Machine-learning estimates, not calculations

{"formula": "LaS(100)/BaS3(001) interface", "xc": "ML-estimated r2SCAN+rVV10", "remark": "this method failed a lab check: work of separation", "work of separation [J m-2]": 1.8}
{"formula": "HoN(100)/InP(110) interface", "xc": "ML-estimated r2SCAN+rVV10", "work of separation [J m-2]": 0.7}
{"formula": "LaScO3(100)/LaGaO3(100) interface", "xc": "ML-estimated r2SCAN+rVV10", "work of separation [J m-2]": 3}
{"formula": "Pm-3n Mo3Ge(100) on I4/mmm ZrH2(112)", "xc": "ML-estimated r2SCAN+rVV10", "work of separation [J m-2]": 3.8}
{"formula": "TiH2(112)/HfRu(100) interface", "xc": "ML-estimated r2SCAN+rVV10", "work of separation [J m-2]": 3.4}
{"formula": "RuAl(110)/Hf3Te2(001) interface", "xc": "ML-estimated r2SCAN+rVV10", "work of separation [J m-2]": 1.1}
{"formula": "TaN(10-10) (P-6m2)/TiAl(101) interface", "xc": "ML-estimated r2SCAN+rVV10", "work of separation [J m-2]": 3.1}
{"formula": "CdF2(111)/YOF(01-12) interface", "xc": "ML-estimated r2SCAN+rVV10", "work of separation [J m-2]": 1.6}
{"formula": "PrMg(110)/Pt3Ge(112) interface", "xc": "ML-estimated r2SCAN+rVV10", "work of separation [J m-2]": 3.9}
{"formula": "V5Si3(101)/Ag2GeO3(010) interface", "xc": "ML-estimated r2SCAN+rVV10", "remark": "this method failed a lab check: work of separation", "work of separation [J m-2]": 3.4}
{"formula": "hexagonal C(0001)/MnTe(10-12) interface", "xc": "ML-estimated r2SCAN+rVV10", "remark": "this method failed a lab check: work of separation", "work of separation [J m-2]": 0.3}
{"formula": "ThSe(100)/Li(110) interface", "xc": "ML-estimated r2SCAN+rVV10", "work of separation [J m-2]": 0.9}
{"formula": "Pnma CaTiO3(010) on R-3m KPrO2(10-14)", "xc": "ML-estimated r2SCAN+rVV10", "work of separation [J m-2]": 2.1}
{"formula": "K3P(10-10)/ScAl3N4(010) [wurtzite (11-20)] interface", "xc": "ML-estimated r2SCAN+rVV10", "work of separation [J m-2]": 0.8}
{"formula": "TiIr3(111)/SiS2(100) interface", "xc": "ML-estimated r2SCAN+rVV10", "remark": "this method failed a lab check: work of separation", "work of separation [J m-2]": 1.7}
{"formula": "Pnma TiSi(110) on R-3m LaSb5O12(10-14)", "xc": "ML-estimated r2SCAN+rVV10", "remark": "this method failed a lab check: work of separation", "work of separation [J m-2]": 2.4}
{"formula": "PtAl(111)/Ti(10-11) interface", "xc": "ML-estimated r2SCAN+rVV10", "work of separation [J m-2]": 4.7}
{"formula": "HfTe2(0001)/BaCO3(100) interface", "xc": "ML-estimated r2SCAN+rVV10", "remark": "this method failed a lab check: work of separation", "work of separation [J m-2]": 0.3}
{"formula": "LaCuOS(102)/Ge(100) interface", "xc": "ML-estimated r2SCAN+rVV10", "work of separation [J m-2]": 1}
{"formula": "LiNbO2(0001)/TiNiSn(110) interface", "xc": "ML-estimated r2SCAN+rVV10", "work of separation [J m-2]": 0.9}
{"formula": "MgPd(100)/TmAu(110) interface", "xc": "ML-estimated r2SCAN+rVV10", "work of separation [J m-2]": 2.8}
{"formula": "Cu2CdSnS4(001)/CaHI(001) interface", "xc": "ML-estimated r2SCAN+rVV10", "work of separation [J m-2]": 0.3}
{"formula": "Im-3m V(110) on R-3 Pd20Te7(11-20)", "xc": "ML-estimated r2SCAN+rVV10", "work of separation [J m-2]": 4.1}
{"formula": "Pm-3m LaPd3(111) on P63/mmc K3Sb(0001)", "xc": "ML-estimated r2SCAN+rVV10", "remark": "this method failed a lab check: work of separation", "work of separation [J m-2]": 1.1}
{"formula": "Nb(100)/SrMoO4(112) interface", "xc": "ML-estimated r2SCAN+rVV10", "remark": "this method failed a lab check: work of separation", "work of separation [J m-2]": 2.3}
{"formula": "tetragonal PbTiO3(100)/CuInSe2(110) interface", "xc": "ML-estimated r2SCAN+rVV10", "work of separation [J m-2]": 0.7}
{"formula": "Pd13Te3(111)/InAs(111)A interface", "xc": "ML-estimated r2SCAN+rVV10", "remark": "this method failed a lab check: work of separation", "work of separation [J m-2]": 2.4}
{"formula": "LuMg(100)/LuRh2(100) interface", "xc": "ML-estimated r2SCAN+rVV10", "work of separation [J m-2]": 4.3}
{"formula": "In(001)/P(010) interface", "xc": "ML-estimated r2SCAN+rVV10", "remark": "this method failed a lab check: work of separation", "work of separation [J m-2]": 0.5}
{"formula": "MgAu(100)/Ta(111) interface", "xc": "ML-estimated r2SCAN+rVV10", "work of separation [J m-2]": 3.5}
{"formula": "Pt2Te3(0001)/NiGe(101) interface", "xc": "ML-estimated r2SCAN+rVV10", "work of separation [J m-2]": 1.3}
{"formula": "Mo(110) coating on Ta2Si(112)", "xc": "ML-estimated r2SCAN+rVV10", "remark": "this method has passed no lab check, and failed one on pairs that react", "work of separation [J m-2]": 4.6}